Predictions of a model fitted to DFT for known or invented materials:

With ML-r²SCAN+rVV10, we obtain for trigonal ZrS2(0001) on orthorhombic BiVO4(010) (remark: this method failed a lab check) a work of separation of 0.30 J m-2.
Calculations on Fm-3m HfO2(111) on I-42d CuAlTe2(001) with ML-r²SCAN+rVV10 (remark: this method failed a lab check) yield a work of separation of 0.37 J m-2.
With ML-r²SCAN+rVV10, we obtain for tetragonal Pt3Ge(112) on orthorhombic AlInN2(010) [wurtzite (10-10)] (remark: this method failed a lab check) a work of separation of 2.67 J m-2.
With ML-r²SCAN+rVV10, we obtain for cubic FeNi3(110) on hexagonal HfB2(11-20) (remark: this method failed a lab check) a work of separation of 4.79 J m-2.
With ML-r²SCAN+rVV10, we obtain for Pm-3m NdCd(100) on P63/mcm Ti5Si3(0001) (remark: this method failed a lab check) a work of separation of 2.74 J m-2.
With ML-r²SCAN+rVV10, we obtain for monoclinic Y2Si2O7(110) on tetragonal CrO2(100) (remark: this method failed a lab check) a work of separation of 1.07 J m-2.
With ML-r²SCAN+rVV10, we obtain for Im-3m Na(110) on Pmc21 InGaN2(110) [wurtzite (10-10)] (remark: this method failed a lab check) a work of separation of 1.28 J m-2.
With ML-r²SCAN+rVV10, we obtain for tetragonal PrOI(001) on SiO2(100) (I-42d) (remark: this method failed a lab check) a work of separation of 0.66 J m-2.
With ML-r²SCAN+rVV10, we obtain for Pm-3m ThRh3(100) on C2/c LaNbO4(110) (remark: this method failed a lab check) a work of separation of 1.49 J m-2.
With ML-r²SCAN+rVV10, we obtain for rhombohedral Ti8C5(01-12) on hexagonal WSe2(0001) (remark: this method failed a lab check) a work of separation of 0.91 J m-2.
Calculations on orthorhombic Cu3Sn(100) on tetragonal Sr2TiO4(001) with ML-r²SCAN+rVV10 (remark: this method failed a lab check) yield a work of separation of 0.83 J m-2.
With ML-r²SCAN+rVV10, we obtain for hexagonal PtSn(10-10) on tetragonal Hf2Si(101) (remark: this method failed a lab check) a work of separation of 2.82 J m-2.